Properties predicted by machine learning for possibly hypothetical materials (not calculations):

When a Ge-for-P substitution in HgP₂ (Pna2₁, #33) is calculated with ML-r²SCAN with HSE06 band edges (remark: further charges may be stable), the acceptor ionization energy (0/−) is 0.36 eV.

When the As vacancy in GaZnCaAs₂ (R3̄m, #166) is calculated with ML-DD-RSH-CAM (remark: further charges may be stable), the acceptor ionization energy (0/−) is 0.31 eV.

When interstitial S in Ni₂SF₂ (P3̄m1, #164) is calculated with ML-HSE06 (remark: further charges may be stable), the acceptor ionization energy (0/−) is 2.46 eV.

We ran ML-DD-RSH-CAM on the O vacancy in Sr₂CaTe₂IrO₉ (P2₁, #4) (remark: further charges may be stable) and found that its acceptor ionization energy (0/−) is 2.74 eV.